Properties predicted by machine learning for real and hypothetical materials (not simulated directly)

With ML-r²SCAN, we obtain for BeY₂BaO₅ in #71 a static dielectric constant of 21.3.

Calculations on interstitial Rb (Rbᵢ) in NdRbSe₂ in #166 with ML-HSE06 (remark: further charges may be stable; 4f levels left out) yield a transition level above valence band (+1/0) of 2.65 eV.

Calculations on Zr₁₃As₃₉Sb₄₈ glass with ML-r2SCAN with HSE06's shift (remark: a learned potential made the glass; this method failed a lab check) yield an estimated Tauc gap of 0.64 eV.

Calculations on LaAl3SiC4 in I4/m with ML-r²SCAN yield a bulk modulus of 164 GPa.